Estimates from a network trained on simulations for known or invented materials (not first-principles results)

## Be2Cd9HgSe12 [Cmc21]
ML-r2SCAN+rVV10 results
phonon free energy at 200 K: -5 meV atom⁻¹

## Mn2ZnCo2HgSe8 [R3m]
ML-r2SCAN meta-GGA results
phonon free energy at 200 K: 1 meV atom⁻¹

## YSbO4 [I41/amd]
ML-r2SCAN meta-GGA results
phonon free energy at 200 K: 55 meV atom⁻¹

## Rb3Na3Re2O10 [P-1]
ML-r2SCAN meta-GGA results
phonon free energy at 200 K: 38 meV atom⁻¹

## Rb3Al3SiO4 [Cc]
ML-r2SCAN+rVV10 results
phonon free energy at 200 K: 36 meV atom⁻¹

## Y(AlH4)3 [Fm-3c]
ML-r2SCAN meta-GGA results
phonon free energy at 200 K: 161 meV atom⁻¹

## AlSbO4 [P21/c]
ML-r2SCAN meta-GGA results
phonon free energy at 200 K: 78 meV atom⁻¹

## MnTaMoO6 [P42nm]
ML-r2SCAN+U results
phonon free energy at 200 K: 56 meV atom⁻¹